crystal; symmetry; functional; conduction-band effective mass [m₀]
CaPbCl6; R-3m; ML-r²SCAN+U+rVV10; 0.67